Calculated results with some random noise added

Task: estimate the approximate hybrid DFT (HSE06) result for the Va_Si-Va_O associate in sinoite (Si2N2O) (remark: the host may rearrange around v_O–v_Si(+2); a lower state of v_O–v_Si(+2) may be missing; v_Si can rearrange into a lower defect).
Answer: Eb for Va_O^•• + Va_Si^× ⇌ (Va_O–Va_Si)^•• (> 0 is attractive) 4.47 eV